Read every value below as a machine-learned estimate of what the stated method would give, not as a calculation or measurement. Some random noise has been added.

For the O monovacancy as a nearest neighbour of S occupying one O site in TiO2 (P42/mnm) (remark: all defects neutral), the pairwise binding energy expected from ML-predicted HSE06 is 0.75 eV.
The ML-predicted HSE06 functional places the defect-pair binding energy (all species neutral, positive for attraction) for the nearest-neighbour pair of the Au interstitial and interstitial vanadium in rutile SnO2 at 1.27 eV.
What does ML-predicted HSE06 give for the defect binding energy (pair and separate parts all uncharged, positive means bound) of a pair of adjacent defects in monolayer WSe2 comprising H occupying one Se site and the Ta adatom? about 1.9 eV.
Q: What is the ML-predicted HSE06 defect-pair binding energy for a single B adatom immediately neighbouring one Mn atom adsorbed on the sheet in monolayer MoTe2 (remark: all defects neutral)? A: 0.6 eV.
Property: association energy (energy released on pairing, with all species neutral); system: an interstitial N atom and the F interstitial on neighbouring sites in MoS2 (P63/mmc); ML-predicted HSE06 value: about 2.0 eV.
The ML-predicted HSE06 number for the binding energy (neutral pair relative to its separate neutral parts, positive if bound) of Mg at a site normally held by Si with a vacant Si site as its nearest neighbour in hafnon, HfSiO4 is 1.6 eV.
